{"compound": "Fe7IrO12", "space_group": "R3", "method": "ML-r2SCAN+U", "mean electron mass [electron masses]": 7.6}
{"compound": "F9 Ni2 Rb1 V1", "space_group": "I4̄", "system": "at a temperature of 300 K", "method": "ML-r2SCAN+U", "isotopically pure lattice thermal conductivity [W/(m K)]": 1.65}
{"compound": "Bi1 I2 Sb1 Se2", "space_group": "P3", "method": "ML-r2SCAN+rVV10", "hole mass [m_e]": 1.21}
{"compound": "Cs1 La1 O12 P4", "space_group": "P2₁", "method": "ML-r²SCAN", "hole mass [m_e]": 19.0}
{"compound": "amorphous titanium tantalum boron oxide (Ta/(Ti+Ta+B) = 0.13, B/(Ti+Ta+B) = 0.07)", "method": "ML-r2SCAN+rVV10", "remark": "a learned potential made the glass", "Young's modulus [GPa]": 113}
{"compound": "amorphous Ir63W37 oxynitride with 33% N", "method": "ML-r2SCAN+rVV10", "remark": "a learned potential made the glass", "formation energy [eV/atom]": -1.20}
{"compound": "F5 Hf1 K1", "space_group": "Immm", "method": "ML-r²SCAN", "mean electron mass [electron masses]": 1.65}
{"compound": "HfO₂(010) (Pbca) grown on Al₅C₃N(0001) (P6₃/mmc)", "method": "ML-r2SCAN+rVV10 with HSE06 band edges", "valence offset (film less substrate) [eV]": -3.04}
{"compound": "a-Si–Sb–S (9 at.% Si, 6 at.% Sb and 85 at.% S)", "method": "ML-r2SCAN+D3", "remark": "a learned potential made the glass", "predicted gap without tail states [eV]": 2.21}
{"compound": "junction between YAl₀.₅Sc₀.₅O₃ and KNbO₃ (substrate: Na₀.₅Ag₀.₅SbO₃(001))", "method": "an ML model of a dielectric-dependent hybrid with spin–orbit coupling", "remark": "this method failed a lab check", "electron barrier from the first layer into the second [eV]": -3.78}
{"compound": "Mo1 S4 Zn1", "space_group": "I4₁/a", "method": "ML-HSE", "energy of formation [eV per atom]": -0.52}
{"compound": "Fe3 Nb4 Zn2", "space_group": "C2/m", "method": "ML-r²SCAN", "bulk modulus [GPa]": 150}
{"compound": "NaLi3Ge2O6", "space_group": "C2/m", "method": "ML-HSE", "predicted band gap [eV]": 6.08}
{"compound": "Pd1 Tc2 Ti3", "space_group": "P3̄m1", "system": "(011̄1) surface", "method": "ML-r²SCAN", "adsorption energy of H by r2SCAN [eV]": -1.04}
{"compound": "Lu-123 (Ba₂LuCu₃O₇)", "system": "(100) surface", "method": "ML-r²SCAN", "work function [eV]": 4.60}
{"compound": "Ca1 Li1 O4 P1", "space_group": "P31c", "method": "ML-r²SCAN", "hole mass [m_e]": 4.4}
{"compound": "As2 Ga3 In14 N7 Sb8", "space_group": "P2₁2₁2₁", "method": "ML-HSE", "predicted band gap [eV]": 0.11}
{"compound": "O6 Si1 Ti3", "space_group": "P1", "method": "ML-HSE06, on the structure from r2SCAN+U", "electronic permittivity": 5.21}
{"compound": "ZrTi2O5", "space_group": "P21/c", "system": "(110) surface", "method": "ML-r2SCAN+U", "ionization potential [eV]": 3.92}
{"compound": "Co14 Cu5 La1 Sn13 Ti8", "space_group": "R3̄m", "system": "neutral tin monovacancy (V_Sn), Sn-rich chemical potentials", "method": "ML-r²SCAN", "defect formation energy [eV]": 2.56}
{"compound": "a-In–Te–Se (13 at.% In, 81 at.% Te and 6 at.% Se)", "method": "ML-r2SCAN+rVV10", "remark": "a learned potential made the glass", "Young's modulus [GPa]": 21.0}
{"compound": "Sb₂Te₃(0001) (R3̄m) with a K₂Pt(111) (Fm3̄m) overlayer", "method": "ML-r2SCAN+rVV10", "remark": "this method failed a lab check", "work of separation [J/m²]": 0.37}
{"compound": "CuZn(110) on ZrO2(001) (tetragonal zirconia structure)", "method": "ML-r2SCAN+rVV10 with HSE06 band edges", "electron barrier [eV]": 1.11}
{"compound": "La6 O4 Pt7 Ta7", "space_group": "R3̄m", "method": "ML-r²SCAN", "shear modulus [GPa]": 58}
{"compound": "C₁₂H₈CuN₄O₂", "space_group": "P2₁", "method": "ML-r2SCAN+rVV10", "hole mass [m_e]": 11.2}
{"compound": "Cu29 Fe3 Ge4", "space_group": "C2/m", "system": "(001) surface", "method": "ML-RPBE", "adsorption energy of Cl by RPBE [eV]": -0.83}
{"compound": "Ca1 Li7 N7 Si2 Sr2", "space_group": "C2/m", "method": "ML-r²SCAN", "static permittivity": 15.9}
{"compound": "ZrO₂ with a Zr₃Si metal gate", "method": "ML-r²SCAN", "remark": "a learned potential made the glass; this method failed a lab check", "effective work function [eV]": 3.69}
{"compound": "Ba3 Cu1 Ru1", "space_group": "I4/m", "method": "ML-r²SCAN", "predicted band gap [eV]": 0.00}
{"compound": "Ba2 O4 Zr1", "space_group": "I4/mmm", "method": "ML-GGA-PBEsol", "shear modulus [GPa]": 59}
{"compound": "F6 Pb1 Sr1", "space_group": "R3̄", "system": "fluorine monovacancy (V_F)", "method": "ML-HSE", "remark": "further charges may be stable", "transition level above valence band (+1/0) [eV]": 4.10}
{"compound": "CsK2YNb2O8", "space_group": "P-3", "system": "Cs and Nb on each other's sites, charge: 0", "method": "ML-r²SCAN", "energy to exchange two nearby atoms [eV]": 5.02}